Estimates from a network trained on simulations for materials that may not exist (not calculations)

According to ML-r²SCAN+rVV10, Ca₂TmMgN in P4/mmm has a plasma frequency of 2.65 eV.
At the ML-PBEsol, from the Fermi surface level, Ta₅Ti₁₀Rh₉ in P6₃/mcm shows an average Drude plasma frequency of 2.31 eV.
According to ML-r2SCAN meta-GGA, NbPtMgPd in Pmmm has a plasma frequency of 5.55 eV.
According to ML-r2SCAN meta-GGA, Tm₃Sc₃Ni₂Ir₂ in P6̄m2 has a plasma frequency of 2.38 eV.
At the ML-r2SCAN meta-GGA level, Ag₆InGa₂ in P1̄ shows a plasma frequency of 6.39 eV.
At the ML-r2SCAN meta-GGA level, Ta2NbMn in P4/mmm shows a plasma frequency of 5.96 eV.
According to ML-r2SCAN meta-GGA, Nb₃V₃Se₂ in Pmm2 has a plasma frequency of 2.88 eV.
At the ML-r2SCAN meta-GGA level, TaV5Sb2 in P-4m2 shows a plasma frequency of 1.82 eV.
At the ML-r²SCAN+rVV10, from the Fermi surface level, LiIrGa₂ in Fm3̄m shows an average Drude plasma frequency of 7.67 eV.
According to ML-r2SCAN meta-GGA, Y₃IrGe₃ in C2/m has a plasma frequency of 2.36 eV.
According to ML-r2SCAN meta-GGA, NiCoAs2S2 in P21 has a plasma frequency of 1.73 eV.
At the ML-r2SCAN meta-GGA level, ordered Zr₀.₇₅Ti₀.₂₅Ru in P4/mmm shows a plasma frequency of 4.32 eV.
At the ML-r2SCAN meta-GGA level, Fe₂AgPt₉ in P4/mmm shows a plasma frequency of 4.92 eV.
According to ML-r2SCAN meta-GGA, TiOs₃B₈ in P6₃/mmc has a plasma frequency of 4.83 eV.
At the ML-r2SCAN meta-GGA level, V₆Cr₃As₃C₅ in P2₁/m shows a plasma frequency of 1.85 eV.
At the ML-r2SCAN meta-GGA level, Ag₅In₂Sn in P2₁/c shows a plasma frequency of 5.78 eV.
At the ML-r2SCAN meta-GGA level, Au₂BiP₂ in C2/m shows a plasma frequency of 4.04 eV.
According to ML-r2SCAN meta-GGA, Sc₄MgRh₂ in R3̄m has a plasma frequency of 3.02 eV.
According to ML-r2SCAN meta-GGA, V2P9W4 in Imma has a plasma frequency of 2.17 eV.
According to ML-r2SCAN meta-GGA, La₂RhAl₂ in I4/mmm has a plasma frequency of 3.41 eV.
At the ML-r²SCAN+rVV10 level, Ba₃La₃YSe₈ in R3̄m shows a plasma frequency of 2.78 eV.
At the ML-r2SCAN meta-GGA level, Co₃Ir₂Ga₄Al in R3̄m shows a plasma frequency of 4.11 eV.
At the ML-r2SCAN meta-GGA level, Mg2Pd4BiSb3 in C2/c shows a plasma frequency of 3.99 eV.
At the ML-r2SCAN meta-GGA level, Mn₂VAuN in P4/mmm shows a plasma frequency of 3.12 eV.
At the ML-r2SCAN meta-GGA level, HfZr₂IrY₂Al₃ in Amm2 shows a plasma frequency of 2.67 eV.
At the ML-r2SCAN meta-GGA level, MnRhCuAu in F4̄3m shows a plasma frequency of 4.43 eV.
At the ML-r2SCAN meta-GGA level, ScHfCoRu in P4mm shows a plasma frequency of 3.71 eV.
According to ML-r2SCAN meta-GGA, Y₉Fe₃Co₈Sn₃ in Immm has a plasma frequency of 1.80 eV.
At the ML-r2SCAN meta-GGA level, TiRh₃B₈ in P6₃/mmc shows a ħω_p (r²SCAN) of 4.03 eV.
According to ML-r²SCAN, from the Fermi surface, Ni₆Be₂Si₃ in I4/m has an average Drude plasma frequency of 4.47 eV.
At the ML-r2SCAN meta-GGA level, Ca₅Cu₂Ga in I4/mcm shows a plasma frequency of 2.57 eV.
At the ML-r2SCAN meta-GGA level, Sc₂Pd₃Al₉ in C2/c shows a plasma frequency of 2.63 eV.